Estimated by a model fitted to DFT

wurtzite ZnO, Ge_int in charge state 0; ML-r2SCAN; migration energy 0.76 eV
monoclinic ZrO2, nearest-neighbor pair of a K atom at an interstitial site and an extra, interstitial Co atom; surrogate HSE06 (remark: shallow levels aren't counted); transition level below conduction band (+1/0) 0.66 eV
θ-Al2O3, extra, interstitial Na atom beside an extra, interstitial F atom; ML-estimated HSE06; binding energy (positive if they attract) (F_i(-1) + Na_i(+1) → F_i–Na_i(0)) 0.99 eV
InGaZnO4 (P2/m), nearest-neighbor pair of phosphorus on the indium site and an aluminum atom occupying a gallium site, an ordered alloy; ML-predicted HSE06; charge-conserving binding energy for Al_Ga(0) + P_In(0) → Al_Ga–P_In(0) 0.09 eV
In2O3, diffusing Ta interstitials, q = +2, bixbyite; estimated HSE06; rate-limiting migration barrier 1.74 eV
diamond (C), B_C-Cl_i pair; ML-HSE06; binding energy for B_C(-1) + Cl_i(+1) + h⁺ → B_C–Cl_i(+1) 2.04 eV
2H-WS2 (P63/mmc), nearest-neighbor pair of substitutional Nb on the W sublattice and Al in place of one W atom; ML-predicted HSE06; binding energy in the neutral charge state -0.25 eV
monoclinic HfO2, S on interstitial sites in the 0 charge state; ML-predicted HSE06; rate-limiting migration barrier 1.89 eV